Estimates for ideal, clean interfaces

Q: What does estimated r2SCAN+rVV10 give for HfMo2(110)/ScTaO4(110) (remark: this method failed a lab check: work of separation)?
A: The work of separation is 2.42 J/m².

Q: What does estimated r2SCAN+rVV10 give for cubic ZrO2(110)/ZrS3(001)?
A: The work of separation is 0.63 J/m².

Q: What does estimated r2SCAN+rVV10 give for P42/mnm MoO2(001) on P4132 Ta3Al2C(100)?
A: The work of separation is 3.37 J/m².

Q: What does estimated r2SCAN+rVV10 give for the InTaO4(010)–Cr(110) interface (remark: this method failed a lab check: a work of adhesion's change between two substrates)?
A: The work of separation is 2.36 J/m².

Task: estimate the estimated r2SCAN+rVV10 result for TiRe(100)/PtO2(110) (remark: this method failed a lab check: work of separation).
Answer: work of separation 5.96 J/m²

Q: What does estimated r2SCAN+rVV10 give for Li(110)/InAs(110) (remark: this method failed a lab check: work of separation)?
A: The work of separation is 1.57 J/m².

Q: What does estimated r2SCAN+rVV10 give for Pm-3m Ni3Ge(110) on Fm-3m Li2S(111) (remark: this method failed a lab check: work of separation)?
A: The work of separation is 1.78 J/m².

Task: estimate the estimated r2SCAN+rVV10 result for ZnP2(001)/Si2N2O(110).
Answer: work of separation 1.89 J/m²

Q: What does estimated r2SCAN+rVV10 give for V3Sb(100)/SnO2(100) (remark: this method failed a lab check: work of separation)?
A: The work of separation is 3.88 J/m².

Q: What does estimated r2SCAN+rVV10 give for Fd-3m Ge(110) on P-3m1 MgAl2C2(0001)?
A: The work of separation is 1.24 J/m².

Q: What does estimated r2SCAN+rVV10 give for Hf2Te(001)/HoHg(100)?
A: The work of separation is 1.93 J/m².

Q: What does estimated r2SCAN+rVV10 give for BiCuS2(100)/SrF2(111)?
A: The work of separation is 0.41 J/m².

Q: What does estimated r2SCAN+rVV10 give for Ru(10-11)/LiI(100) (remark: this method failed a lab check: work of separation)?
A: The work of separation is 0.95 J/m².

Q: What does estimated r2SCAN+rVV10 give for PrScO3(100)/Co3O4(110)?
A: The work of separation is 2.84 J/m².

Task: estimate the estimated r2SCAN+rVV10 result for R-3m RbErS2(10-14) on P63/mmc WSe2(0001).
Answer: work of separation 0.33 J/m²

Q: What does estimated r2SCAN+rVV10 give for Fd-3m HfW2(100) on Fm-3m ZrB12(100)?
A: The work of separation is 6.33 J/m².

Task: estimate the estimated r2SCAN+rVV10 result for the SrMoO4(001)–Ni(001) interface (remark: this method failed a lab check: a work of adhesion's change between two substrates).
Answer: work of separation 1.15 J/m²

Task: estimate the estimated r2SCAN+rVV10 result for LaZn(110)/SrBiO3(10-1) (remark: this method failed a lab check: work of separation).
Answer: work of separation 3.83 J/m²

Q: What does estimated r2SCAN+rVV10 give for Pt2B(0001)/SrZnO2(001) (remark: this method failed a lab check: work of separation)?
A: The work of separation is 1.69 J/m².

Task: estimate the estimated r2SCAN+rVV10 result for Cu3Sn(001)/ThSe(100).
Answer: work of separation 1.65 J/m²

Q: What does estimated r2SCAN+rVV10 give for TiTe2(0001)/SrIn2O4(100) (remark: this method failed a lab check: work of separation)?
A: The work of separation is 0.38 J/m².

Task: estimate the estimated r2SCAN+rVV10 result for P42/mnm RuO2(110) on I-42m Cu2HgSiTe4(001) (remark: this method failed a lab check: work of separation).
Answer: work of separation 0.83 J/m²

Q: What does estimated r2SCAN+rVV10 give for YbIn(111)/ScSi(010)?
A: The work of separation is 1.82 J/m².

Task: estimate the estimated r2SCAN+rVV10 result for CuBr(110)/NaBr(100).
Answer: work of separation 0.16 J/m²